(001) Th(SeO₃)₂ surface (Pna2₁) by ML-DFT-r2SCAN -> predicted surface band gap 3.97 eV
Cd₂Ge(P₂O₇)₂ (C2/c) by ML-r2SCAN+SOC -> conduction-band spin splitting 0.0 meV